Estimated by a model fitted to DFT

According to surrogate HSE06 hybrid DFT, the indium-fluorine pair (In_{Zr}–F_{i}) in monoclinic HfZrO4 (Pc, #7) (an ordered alloy) has a binding energy for In_{Zr}^{-} + F_{i}^{-} ⇌ (In_{Zr}–F_{i})^{2-} (energy released on pairing) of 0.05 eV. At the ML-estimated HSE06 hybrid DFT level, the boron-rhenium pair (B_{N}–Re_{B}) in hexagonal BN shows a binding energy for Fermi energy at mid-gap (energy released on pairing) of 3.65 eV. At the ML-predicted HSE06 hybrid DFT level, the carbon-indium pair (C_{O}–In_{Zr}) in monoclinic ZrO2 shows a binding energy for Fermi energy at mid-gap (energy released on pairing) of 1.56 eV. According to ML-predicted HSE06 hybrid DFT, the arsenic-hafnium pair (As_{O}–Hf_{Al}) in θ-Al2O3 has a binding energy for neutral defects (energy released on pairing) of 3.37 eV.